Estimates, from a fitted model

Columns: ML-estimated thermal conductivity [W/(m K)]; ML-estimated average volume per atom [Å^3]
Tl<sub>3</sub>SbSe<sub>3</sub> = 0.318 29.5
Sr<sub>4</sub>CaAs<sub>2</sub>O<sub>10</sub> = 2.02 14.75
TbEuO3 = 3.79 14.36
Tl3PO4 = 1.18 19.19
Al<sub>0.89</sub>B<sub>0.8</sub>Te<sub>1.2</sub> = 6.7 22.8
NiTi2O5 = 3.89 10.81
PrAs<sub>5</sub>O<sub>14</sub> = 2.83 13.37
CaNaO<sub>3</sub> (R-3c) = 2.23 13.02
Ta<sub>6</sub>Ti<sub>5</sub>S<sub>14</sub> = 3.67 17.17
YCoSb = 2.45 20.2
ScRhSb = 8.9 18.68
EuS<sub>3</sub> = 2.49 21.8
K<sub>9</sub>NO<sub>3</sub> (Pm-3m) = 1.46 25.7
Sc2CoPdO6 = 4.77 10.37
KBiTe2 = 0.78 36.3
TlCuP = 8.8 20.2